the interface of La0.5Y0.5Sc0.75Lu0.25O3 with Ba0.5Pb0.5Hf0.75Ti0.25O3, strained to KTaO3 (001) was studied in an ML model of a dielectric-dependent hybrid + spin-orbit coupling (remark: this method failed a lab check), where its VBM of La0.5Y0.5Sc0.75Lu0.25O3 relative to Ba0.5Pb0.5Hf0.75Ti0.25O3 equals -0.4 eV.
Within an ML model of a dielectric-dependent hybrid + spin-orbit coupling, PbTiO3/Ba0.5Ca0.5HfO3 on SrZr0.75Ti0.25O3(001) (remark: this method failed a lab check) is found to have a VBM of PbTiO3 relative to Ba0.5Ca0.5HfO3 of 1.5 eV.
the interface of LaScO3 with La0.5Y0.5ScO3, strained to BaSn0.5Ti0.5O3 (001) was studied in an ML model of a dielectric-dependent hybrid + spin-orbit coupling (remark: this method failed a lab check), where its VBM of LaScO3 relative to La0.5Y0.5ScO3 equals 0.0 eV.
Within an ML model of a dielectric-dependent hybrid + spin-orbit coupling, the interface of PbGeO3 with NaTaO3, strained to CaZrO3 (001) (remark: this method failed a lab check) is found to have a VBM of PbGeO3 relative to NaTaO3 of 1.0 eV.
Within an ML model of a dielectric-dependent hybrid + spin-orbit coupling, β-Al1.25In0.25Ga0.5O3/β-Al1.5In0.5O3 on β-Ga2O3(−201) (remark: this method failed a lab check) is found to have a VBM of β-Al1.25In0.25Ga0.5O3 relative to β-Al1.5In0.5O3 of -0.1 eV.
Within an ML model of a dielectric-dependent hybrid + spin-orbit coupling, the interface of K0.5Ag0.5NbO3 with Ca0.5Pb0.5Sn0.25Ti0.75O3, strained to SrTiO3 (001) (remark: this method failed a lab check) is found to have a VBM of K0.5Ag0.5NbO3 relative to Ca0.5Pb0.5Sn0.25Ti0.75O3 of -0.8 eV.
Within an ML model of a dielectric-dependent hybrid + spin-orbit coupling, the interface of β-Ga2O3 with β-Al1.5Ga0.5O3, strained to β-In0.25Ga1.75O3 (001) (remark: this method failed a lab check) is found to have a VBM of β-Ga2O3 relative to β-Al1.5Ga0.5O3 of 0.3 eV.
the interface of β-Al0.25Ga1.75O3 with β-Al0.75In0.5Ga0.75O3, strained to β-Al2O3 (001) was studied in an ML model of a dielectric-dependent hybrid + spin-orbit coupling (remark: this method failed a lab check), where its VBM of β-Al0.25Ga1.75O3 relative to β-Al0.75In0.5Ga0.75O3 equals -0.2 eV.
the interface of β-Al0.25In0.25Ga1.5O3 with β-Al0.75Ga1.25O3, strained to β-Al0.25Ga1.75O3 (−201) was studied in an ML model of a dielectric-dependent hybrid + spin-orbit coupling (remark: this method failed a lab check), where its VBM of β-Al0.25In0.25Ga1.5O3 relative to β-Al0.75Ga1.25O3 equals 0.2 eV.
the interface of PbZrO3 with AgTaO3, strained to KNbO3 (001) was studied in an ML model of a dielectric-dependent hybrid + spin-orbit coupling (remark: this method failed a lab check), where its VBM of PbZrO3 relative to AgTaO3 equals 0.3 eV.
Within an ML model of a dielectric-dependent hybrid + spin-orbit coupling, the interface of KTaO3 with AgNbO3, strained to SrSn0.75Ti0.25O3 (001) (remark: this method failed a lab check) is found to have a VBM of KTaO3 relative to AgNbO3 of -0.8 eV.
Within an ML model of a dielectric-dependent hybrid + spin-orbit coupling, the interface of Ba0.5Sr0.5ZrO3 with Sr0.5Ca0.5ZrO3, strained to Ba0.5Pb0.5Hf0.75Sn0.25O3 (001) (remark: this method failed a lab check) is found to have a VBM of Ba0.5Sr0.5ZrO3 relative to Sr0.5Ca0.5ZrO3 of 0.0 eV.
Within an ML model of a dielectric-dependent hybrid + spin-orbit coupling, the interface of KTaO3 with SrSnO3, strained to PbTiO3 (001) (remark: this method failed a lab check) is found to have a VBM of KTaO3 relative to SrSnO3 of 0.4 eV.
Within an ML model of a dielectric-dependent hybrid + spin-orbit coupling, the interface of SrZrO3 with BiGa0.25Sc0.75O3, strained to LaScO3 (001) (remark: this method failed a lab check) is found to have a VBM of SrZrO3 relative to BiGa0.25Sc0.75O3 of -1.3 eV.
the interface of LaScO3 with BaSnO3, strained to NdScO3 (001) was studied in an ML model of a dielectric-dependent hybrid + spin-orbit coupling (remark: this method failed a lab check), where its VBM of LaScO3 relative to BaSnO3 equals 0.6 eV.
Within an ML model of a dielectric-dependent hybrid + spin-orbit coupling, LaYO3/LaScO3 on SrSnO3(001) (remark: this method failed a lab check) is found to have a VBM of LaYO3 relative to LaScO3 of 0.0 eV.